GaBrO sample notes — ML-estimated C_44 should be 8.3 GPa.